Machine-learning estimates, not calculations

| Crystal | Theory | Remark | Result |
|---|---|---|---|
| tetragonal WSi2(110) on a cubic Li2Te(111) substrate | ML-r²SCAN+rVV10 | this method failed a lab check: work of separation | separation work 1.11 J/m^2 |
| CrB-type NiB(110) on an orthorhombic RuB2(100) substrate | ML-r²SCAN+rVV10 | - | separation work 3.94 J/m^2 |
| Pmmn CuTe(001) on Pnma Ca3SiO(110) | ML-r²SCAN+rVV10 | this method failed a lab check: work of separation | separation work 0.96 J/m^2 |
| Imma Zn2SnO4(010) [spinel (110)] on Pnma LaYO3(001) | ML-r²SCAN+rVV10 | - | separation work 2.33 J/m^2 |
| hexagonal ZrB2(10-11) on a face-centered cubic Ac(111) substrate | ML-r²SCAN+rVV10 | - | separation work 2.3 J/m^2 |
| TaN(10-10) [P-62m] on a cubic BeSe(110) substrate | ML-r²SCAN+rVV10 | this method failed a lab check: work of separation | separation work 2.62 J/m^2 |
| Cmcm HfGe2(001) on R-3m RbLuS2(10-11) | ML-r²SCAN+rVV10 | this method failed a lab check: work of separation | separation work 1.1 J/m^2 |
| hexagonal NbSe2(0001) on a hexagonal MoTe2(0001) substrate | ML-r²SCAN+rVV10 | this method failed a lab check: work of separation | separation work 0.42 J/m^2 |
| rhombohedral KErTe2(10-14) on an orthorhombic GdScO3(100) substrate | ML-r²SCAN+rVV10 | - | separation work 0.86 J/m^2 |
| face-centered cubic Au(110) on an orthorhombic Ag3Sn(100) substrate | ML-r²SCAN+rVV10 | - | separation work 2.11 J/m^2 |
| body-centered cubic Na(100) on a rhombohedral Bi2Se3(0001) substrate | ML-r²SCAN+rVV10 | this method failed a lab check: work of separation | separation work 0.79 J/m^2 |
| Ag(001)/ZnGa2O4(001) (spinel type) interface | ML-r²SCAN+rVV10 | this method failed a lab check: a work of adhesion's change between two substrates | ideal work of separation (W_sep) 1.15 J/m^2 |
| orthorhombic Zr3AlN(001) on a hexagonal WSe2(0001) substrate | ML-r²SCAN+rVV10 | this method failed a lab check: work of separation | separation work 1.1 J/m^2 |
| Cmcm CaTi2O4(010) on P6/mmm LaZn5(11-21) | ML-r²SCAN+rVV10 | - | separation work 1.73 J/m^2 |
| Ni(001)/CdF2(110) (fluorite type) interface | ML-r²SCAN+rVV10 | this method failed a lab check: a work of adhesion's change between two substrates | ideal work of separation (W_sep) 1.36 J/m^2 |
| hexagonal ZrNi3(10-10) on a hexagonal Nb5N6(10-10) substrate | ML-r²SCAN+rVV10 | - | separation work 3.89 J/m^2 |
| cubic OsSi(100) on a cubic SiC2N4(100) substrate | ML-r²SCAN+rVV10 | - | separation work 2.12 J/m^2 |
| tetragonal Mo5Si3(110) on a tetragonal FeNi(100) substrate | ML-r²SCAN+rVV10 | - | separation work 4.78 J/m^2 |
| tetragonal Y2BiO2(103) on a monoclinic Sc2Si2O7(110) substrate | ML-r²SCAN+rVV10 | this method failed a lab check: work of separation | separation work 1.05 J/m^2 |
| Ca(001)/SrMoO3(110) (cubic perovskite type) interface | ML-r²SCAN+rVV10 | this method has passed no lab check, and failed one on pairs that react | ideal work of separation (W_sep) 1.68 J/m^2 |
| hexagonal WC(10-11) on a cubic AlP(110) substrate | ML-r²SCAN+rVV10 | this method failed a lab check: work of separation | separation work 2.4 J/m^2 |
| cubic Pd3Sn(110) on a cubic SrPd2(100) substrate | ML-r²SCAN+rVV10 | - | separation work 2.57 J/m^2 |
| L12 NbRh3(100) on an α-SrTa2O6(100) substrate | ML-r²SCAN+rVV10 | this method failed a lab check: work of separation | separation work 1.51 J/m^2 |
| Fm-3m Ca(100) on Pm-3m VRh3(110) | ML-r²SCAN+rVV10 | - | separation work 3.41 J/m^2 |